Estimated by a model fitted to DFT

1. Pbcn V2C(010) on P6322 BaAl2O4(0001): estimated r2SCAN+rVV10 (remark: this method failed a lab check: work of separation) work of separation 2.48 J/m²